Surrogate-model predictions

Task: estimate the estimated HSE06 result for C at an interstitial site with Al on the Ga sublattice as its nearest neighbour in β-Ga2O3.
Answer: energy gain upon Al_Ga(0) + C_i(0) → Al_Ga–C_i(0) 0.08 eV

Task: estimate the estimated HSE06 result for substitutional W on the Zr site with Hf occupying one Zr site as its nearest neighbour in monoclinic ZrO2.
Answer: binding energy of the complex formed via Hf_Zr(0) + W_Zr(+1) → Hf_Zr–W_Zr(+1) 0.03 eV

Q: What does ML-estimated HSE06 give for a nearest-neighbor pair of a Br_C substitution and substitutional arsenic on the silicon sublattice in 4H-SiC (P63mc)?
A: The binding energy evaluated at the valence band's top is -1.97 eV.

Task: estimate the ML-predicted HSE06 result for Cu at an interstitial site in the first coordination shell of the Cu_i defect in bulk hexagonal BN.
Answer: association energy for Cu_i(-1) + Cu_i(0) → Cu_i–Cu_i(-1) 1.34 eV

Q: What does ML-estimated HSE06 give for La on Si's site next to S on O's site in hafnon, HfSiO4?
A: The association energy for La_Si(+1) + S_O(+2) → La_Si–S_O(+3) is 4.01 eV.

Task: estimate the ML-predicted HSE06 result for Ru_int(+2) in Si2N2O (orthorhombic).
Answer: diffusion barrier 0.88 eV

Q: What does ML-predicted HSE06 give for Ca occupying one Al site and a single Sr atom replacing Al on neighbouring sites in sapphire (Al2O3)?
A: The complex binding energy with E_F at the conduction band's bottom is -0.27 eV.

Task: estimate the ML-estimated HSE06 result for P occupying one N site paired with one Ni atom in an interstitial position at nearest-neighbour distance in wurtzite GaN.
Answer: neutral complex dissociation energy 0.26 eV

Q: What does ML-predicted HSE06 give for the Li_i defect in the first coordination shell of the O_i defect in zinc-blende GaP?
A: The binding energy of the neutral pair is 0.32 eV.

Q: What does estimated HSE06 give for Mg on Zr's site next to Ti on Hf's site in HfZrO4 (Pc) (an ordered alloy) (remark: shallow levels aren't counted)?
A: The transition level below conduction band (+2/+1) is 5.17 eV.

Task: estimate the estimated HSE06 result for mobile interstitial Al in charge state +1 in ZnTe (F-43m) (zinc-blende).
Answer: migration barrier 1.01 eV

Task: estimate the ML-predicted HSE06 result for a nearest-neighbor pair of substitutional yttrium on the lanthanum sublattice and calcium replacing a lanthanum atom in rhombohedral LaAlO3.
Answer: complex binding energy for total charge +1 0.25 eV